Machine-learning estimates, not calculations

We ran surrogate r²SCAN+rVV10 on C2/c Pd5B2(100) on P-421c Pd4S(110) and found that its work of separation is 3.41 J/m².

We ran surrogate r²SCAN+rVV10 on Pd(111) deposited on MoO<sub>2</sub>(010) (remark: this method has passed no lab check, and failed one on pairs that react) and found that its work of separation is 1.31 J/m².

When Fd-3m C(100) on Fm-3m MnS(100) is calculated with surrogate r²SCAN+rVV10, the work of separation is 2.23 J/m².

When the Mo(100)/NiAl(110) interface is calculated with surrogate r²SCAN+rVV10, the work of separation is 3.81 J/m².

We ran surrogate r²SCAN+rVV10 on the Zr<sub>2</sub>Ni(110)/Zr<sub>3</sub>AlN(010) interface and found that its work of separation is 3.74 J/m².

We ran surrogate r²SCAN+rVV10 on the cubic LaAlO<sub>3</sub>(110)/SiC<sub>2</sub>N<sub>4</sub>(110) interface and found that its work of separation is 1.17 J/m².

We ran surrogate r²SCAN+rVV10 on the Nb(110)/TiAlN<sub>2</sub>(110) [rock salt (100)] interface and found that its work of separation is 2.8 J/m².

We ran surrogate r²SCAN+rVV10 on the Au(110)/NaInS<sub>2</sub>(10-14) interface (remark: this method failed a lab check: work of separation) and found that its work of separation is 0.97 J/m².

When Pt(111) deposited on tungsten carbide-structured TaN(10−10) is calculated with surrogate r²SCAN+rVV10 (remark: this method has passed no lab check, and failed one on pairs that react), the work of separation is 2.3 J/m².

When Pnma ZrPtGe(001) on Fm-3m CaS(100) is calculated with surrogate r²SCAN+rVV10 (remark: this method failed a lab check: work of separation), the work of separation is 1.1 J/m².

We ran surrogate r²SCAN+rVV10 on the TiSi(110)/Th(110) interface and found that its work of separation is 2.68 J/m².

When the CoB(001)/LaZn(110) interface is calculated with surrogate r²SCAN+rVV10, the work of separation is 3.59 J/m².